Surrogate-model predictions

With ML-estimated HSE06 hybrid DFT, we obtain for the calcium-zirconium pair (Ca_Ga–Zr_Ga) in zinc-blende GaAs a complex binding energy for (Ca_Ga-Zr_Ga) (q = 0) formed from Ca_Ga (q = -1) + Zr_Ga (q = +1) (> 0 is attractive) of 0.3 eV. With surrogate r2SCAN meta-GGA, we obtain for diffusion of interstitial boron in zinc-blende GaSb (neutral charge state) a migration barrier of 0.57 eV. With ML-predicted HSE06 hybrid DFT, we obtain for diffusion of interstitial chromium in 3C-SiC (3+ charge state) a migration barrier of 2.92 eV. With ML-predicted r2SCAN meta-GGA, we obtain for diffusion of interstitial titanium in zinc-blende ZnSe (1+ charge state) a migration barrier of 1.31 eV. With estimated HSE06 hybrid DFT, we obtain for the selenium-titanium pair (Se_O–Ti_Hf) in polar orthorhombic HfO₂ [Pca2₁, No. 29] (remark: shallow levels aren't counted) a charge-state transition level (+2/0) referenced to the VBM of 1.87 eV. With estimated HSE06 hybrid DFT, we obtain for the phosphorus-selenium pair (P_C–Se_C) in diamond (C) a complex binding energy for (P_C-Se_C) (q = +1) formed from P_C (q = +1) + Se_C (q = 0) (> 0 is attractive) of -0.43 eV. Calculations on the iron-oxygen pair (Fe_Zr–Oᵢ) in monoclinic ZrO₂ [P2₁/c, No. 14] with surrogate HSE06 hybrid DFT (remark: shallow levels aren't counted) yield a charge-state transition level (−3/−4) referenced to the VBM of 3.69 eV. With ML-HSE06 hybrid DFT, we obtain for the yttrium-yttrium pair (Y_Ga–Y_Ga) in wurtzite GaN a complex binding energy for (Y_Ga-Y_Ga) (q = 0) formed from Y_Ga (q = 0) + Y_Ga (q = 0) (> 0 is attractive) of -0.11 eV. With estimated HSE06 hybrid DFT, we obtain for the germanium-nitrogen pair (Ge_In–Nᵢ) in bixbyite In₂O₃ (remark: shallow levels aren't counted) a charge-state transition level (+2/+1) referenced to the VBM of 1.64 eV. With ML-predicted HSE06 hybrid DFT, we obtain for the silicon-beryllium pair (Si_Al–Beᵢ) in wurtzite AlN (remark: shallow levels aren't counted) a charge-state transition level (+1/−1) referenced to the VBM of 5.02 eV. Calculations on the aluminum-iron pair (Al_Zn–Fe_Zn) in zinc-blende ZnTe with estimated HSE06 hybrid DFT yield a complex binding energy for neutral pair from neutral constituents (> 0 is attractive) of 0.12 eV. Calculations on Re on Ga's site next to a vacancy of O in beta-Ga2O3 [C2/m] with surrogate HSE06 hybrid DFT (remark: shallow levels aren't counted) yield a charge-state transition level (+5/+4) referenced to the VBM of 1.03 eV.